Estimated by a model fitted to DFT

Compound, Case, Functional, Migration barrier [eV]
bulk 2H-WSe2, "interstitial bromine diffusion, q = +1", ML-predicted hybrid DFT (HSE06), 1
4H-SiC, "migration of the Mo_Si–V_Si pair, q = +1", ML-predicted DFT (r2SCAN), 5.29
Si, "migration of the Ta_Si–V_Si pair, q = -1", estimated hybrid DFT (HSE06), 2.34
ordered crystalline ZnGaInO4, "interstitial iodine diffusion, q = +1", ML-predicted DFT (r2SCAN), 0.85